Predictions of a model fitted to DFT for possibly hypothetical materials (not first-principles results).

Crystal, Symmetry, Method, Spin polarisation P(E_F) [%]
MgCr4Se8, "R-3m, no. 166", ML-r2SCAN meta-GGA, 81